compound	theory	remark	θ_c [°]
Sr(001)/Sc-terminated aluminium diboride-structured ScB2(11−21) stack	ML-r2SCAN+rVV10	this method failed a lab check	3
AgMg(110)/rock salt-structured NaF(110) stack	ML-r2SCAN+rVV10	this method failed a lab check	110
Fe(110)/FeB-structured HfSi(210) stack	ML-r2SCAN+rVV10	this method failed a lab check	71
Mo(110) on BeAl2O4(101) (olivine structure)	ML-r2SCAN+rVV10	this method failed a lab check	118
TiAl(101)/B-terminated aluminium diboride-structured ScB2(0001) stack	ML-r2SCAN+rVV10	this method failed a lab check	0
Ir(001)/V-terminated aluminium diboride-structured VB2(0001) stack	ML-r2SCAN+rVV10	this method failed a lab check	18
Al3Sc(111)/spinel-structured ZnGa2O4(001) stack	ML-r2SCAN+rVV10	this method failed a lab check	82
TiN(001)/rock salt-structured HfC(110) stack	ML-r2SCAN+rVV10	this method failed a lab check	51
Os(0001)/aluminium diboride-structured YB2(10−11) stack	ML-r2SCAN+rVV10	this method failed a lab check	90
NiAl(110) on PbF2(111) (fluorite structure)	ML-r2SCAN+rVV10	this method failed a lab check	129
Sn(100)/Si-terminated X1 oxyorthosilicate-structured La2SiO5(010) stack	ML-r2SCAN+rVV10	this method failed a lab check	96
Ti(0001) on Zr-ended ZrB2(0001) (aluminium diboride structure)	ML-r2SCAN+rVV10	this method failed a lab check	38